Machine-learning estimates, not calculations

compound & theory & remark & interface separation energy [J/m^2] \\
\hline
Ca(100) (Fm$\bar{3}$m) covered by ThTe(111) (Pm$\bar{3}$m) & surrogate r2SCAN+rVV10 & - & 1.1 \\
BeTe(100) (F$\bar{4}$3m) covered by Cu$_3$Sn(001) (Pmmn) & surrogate r2SCAN+rVV10 & this method failed a lab check: work of separation & 0.93 \\
Tl(10$\bar{1}$0) (P6$_3$/mmc) covered by LaSe(100) (Fm$\bar{3}$m) & surrogate r2SCAN+rVV10 & - & 0.86 \\
Zn$_2$SnO$_4$(101) (Imma) [spinel (111)] covered by MoTe$_2$(001) (P2$_1$/m) & surrogate r2SCAN+rVV10 & this method failed a lab check: work of separation & 0.76 \\
Fm-3m YH2(111) on R-3m Sb(0001) & surrogate r2SCAN+rVV10 & - & 0.88 \\
Al$_2$O$_3$(11$\bar{2}$3) (R$\bar{3}$c) covered by CaCd$_2$P$_2$(10$\bar{1}$1) (P$\bar{3}$m1) & surrogate r2SCAN+rVV10 & - & 1.28 \\
I4/mcm Mo5Ge3(110) on Fd-3m MgCu2(111) & surrogate r2SCAN+rVV10 & - & 3.21 \\
Ba$_2$Nb$_5$O$_9$(001) (P4/mmm) covered by TaB$_2$(0001) (P6/mmm) & surrogate r2SCAN+rVV10 & - & 2.08 \\